Machine-learning estimates, not calculations

- Pnma SrZrO3(001) on Pm-3m CsHgF3(110): estimated r²SCAN+rVV10 work of separation (WoS) 1.58 J m-2